Estimates for ideal, clean interfaces

ML-predicted r2SCAN+rVV10 gives trigonal SiO₂(101̄1) covered by hexagonal WN(0001) (remark: this method failed a lab check: work of separation) an ideal work of separation (W_sep) of 3.06 J/m^2.